Surrogate-model predictions for real and hypothetical materials

Q: What does ML-HSE06 give for B10H6F4Cl2CuN2 [C2/c, monoclinic]?
A: The estimated bandgap is 3.05 eV.

Q: What does ML-HSE06 give for CsLaTh2O6 [P63/mmc]?
A: The estimated bandgap is 4.60 eV.

Q: What does ML-HSE06 give for O44H32 [P-1, triclinic]?
A: The estimated bandgap is 3.91 eV.

Task: estimate the ML-HSE06 result for Li2(CH3BH3)(BH4)2 [C2/c, monoclinic].
Answer: estimated bandgap 7.70 eV

Q: What does ML-HSE06 give for CrCsFr2H6 [Fm-3m, cubic]?
A: The estimated bandgap is 4.44 eV.

Task: estimate the ML-HSE06 result for TiRaO3 [P4mm, tetragonal].
Answer: estimated bandgap 3.36 eV

Q: What does ML-HSE06 give for NiAl7(BBr4)8 [P1]?
A: The estimated bandgap is 1.98 eV.

Q: What does ML-HSE06 give for InCaSr2O [Cmc2_1, orthorhombic]?
A: The estimated bandgap is 0.00 eV.

Task: estimate the ML-HSE06 result for SnHfF6 [Fm-3m, cubic].
Answer: estimated bandgap 5.65 eV

Task: estimate the ML-HSE06 result for Nb4GeTe4 [Pbam, orthorhombic].
Answer: estimated bandgap 0.00 eV

Task: estimate the ML-HSE06 result for ZnFe2(CrO4)4·14H2O [P-1, triclinic].
Answer: estimated bandgap 3.74 eV

Task: estimate the ML-HSE06 result for FeLa2Ca4Sb2Se13 [C2/m, monoclinic].
Answer: estimated bandgap 0.94 eV

Q: What does ML-HSE06 give for Sr3As4 [P4_2/n, tetragonal]?
A: The estimated bandgap is 1.13 eV.

Q: What does an ML model of an optimally tuned hybrid with spin-orbit coupling give for AuAlCsTe2 [Cmme, orthorhombic]?
A: The estimated bandgap is 2.31 eV.

Task: estimate the ML-HSE06 result for Sc2AgNaTe4 [Imma, orthorhombic].
Answer: estimated bandgap 0.90 eV

Q: What does ML-HSE06 give for CeTlNa2Br6 [R3, rhombohedral]?
A: The estimated bandgap is 4.34 eV.